Machine-learning estimates, not calculations

Compound; Functional; Remark; Ideal work of separation (W_sep) [J m⁻²]
fcc Co (100) on top of tetragonal Bi2OS2 (001); surrogate r²SCAN+rVV10; this method failed a lab check: work of separation; 2.2
hexagonal WN (10-10) on top of orthorhombic PdF4 (100); surrogate r²SCAN+rVV10; this method failed a lab check: work of separation; 1.9
cubic ZrRu (110) on top of matlockite-type PbBrF (001); surrogate r²SCAN+rVV10; this method failed a lab check: work of separation; 1.1
A-type Nd2O3 (0001) on top of orthorhombic KCuO2 (010); surrogate r²SCAN+rVV10; -; 0.6
P63/mmc La(0001) on Fm-3m Al(100); surrogate r²SCAN+rVV10; -; 2.3
tetragonal RbAlF4 (001) on top of β-CdUO4 (010); surrogate r²SCAN+rVV10; -; 0.2
P4/mmm MnPt(101) on Fm-3m Pd(111); surrogate r²SCAN+rVV10; -; 4.2
F-43m YPtSb(100) on P-4m2 CdZnTe2(100) [zincblende (110)]; surrogate r²SCAN+rVV10; -; 0.8